Surrogate-model predictions

* corundum Al2O3, Ba interstitial migration, +2 charge state: ML-estimated r2SCAN migration barrier 3.36 eV